| formula | space group | functional | estimated energy gap [eV] |
|---|---|---|---|
| Ac2La4Se3Cl6 | Ama2 | ML-r²SCAN+rVV10 | 0.00 |
| KMoSbO5 | P21 | ML-DFT (r2SCAN) | 3.59 |